ML estimates for materials that may not exist.

## MoC(10-11) grown on cubic SrZrO3(110)
ML-r²SCAN+rVV10 results
remark: this method failed a lab check
work of separation: 2.0 J/m²